A fitted model's guesses for possibly hypothetical materials (not first-principles results):

Q: What does ML-r2SCAN+rVV10 give for an Im3̄m Nb(110)/P6₃/mmc NbS₂(0001) stack (remark: this method failed a lab check)?
A: The work of separation (WoS) is 3.3 J/m².

Task: estimate the ML-r2SCAN+rVV10 result for Cmcm YGe(001) on P6322 BaAl2O4(0001) (remark: this method failed a lab check).
Answer: work of separation (WoS) 1.7 J/m²

Q: What does ML-r2SCAN+rVV10 give for an I4/mmm In(001)/I4̄2d CuGaSe₂(103) stack (remark: this method failed a lab check)?
A: The work of separation (WoS) is 0.8 J/m².

Task: estimate the ML-r2SCAN+rVV10 result for an I4/mmm Hf₃Te₂(001)/P2₁/c Co₂Al₉(001) stack (remark: this method failed a lab check).
Answer: work of separation (WoS) 0.8 J/m²

Task: estimate the ML-r2SCAN+rVV10 result for a Fd3̄m LiGa(111)/P6₃/mmc SrAgP(101̄0) stack (remark: this method failed a lab check).
Answer: work of separation (WoS) 1.0 J/m²

Task: estimate the ML-r2SCAN+rVV10 result for an I4/mcm V₅Si₃(100)/Cmc2₁ Si₂N₂O(100) stack (remark: this method failed a lab check).
Answer: work of separation (WoS) 3.6 J/m²

Task: estimate the ML-r2SCAN+rVV10 result for a P4/mbm Hf₃Ge₂(110)/P3₂21 SiO₂(101̄1) stack, fit 3 (remark: this method failed a lab check).
Answer: work of separation (WoS) 3.1 J/m²

Q: What does ML-r2SCAN+rVV10 give for Im-3m Nb(110) on I4/mmm Nd2O2Te(102) (remark: this method failed a lab check)?
A: The work of separation (WoS) is 1.5 J/m².

Task: estimate the ML-r2SCAN+rVV10 result for a C2/c LaNbO₄(110)/P6₃/mmc MoTe₂(0001) stack (remark: this method failed a lab check).
Answer: work of separation (WoS) 0.4 J/m²

Task: estimate the ML-r2SCAN+rVV10 result for a Cmce Bi₂TeO₆(010)/R3̄m RbLuSe₂(101̄4) stack (remark: this method failed a lab check).
Answer: work of separation (WoS) 1.2 J/m²

Q: What does ML-r2SCAN+rVV10 give for Fm-3m NdTe(100) on P21/c HfO2(11-1) (remark: this method failed a lab check)?
A: The work of separation (WoS) is 0.8 J/m².

Task: estimate the ML-r2SCAN+rVV10 result for Cmc21 K2S3(100) on C2/c BiO2(111) (remark: this method failed a lab check).
Answer: work of separation (WoS) 1.1 J/m²